- Y₂HfN₂ (#164): ML-DFT-r2SCAN room-temperature resistivity 25 μΩ cm
- GaSb/In₀.₃₁₂₅Al₀.₂₅Ga₀.₄₃₇₅Sb heterojunction, coherently strained to (001)-oriented In₀.₄₃₇₅Ga₀.₅₆₂₅Sb: ML-HSE06 with spin–orbit coupling (remark: this method failed a lab check) CBM of the second layer relative to the first layer 0.2 eV
- Ti (#194), Au in dilute solid solution: ML-DFT-r2SCAN enthalpy of dissolution of the solute from its elemental form -0.9 eV
- Zr₆In₂Te₂O(0001) surface (#194): ML-DFT-r2SCAN workfunction 3.8 eV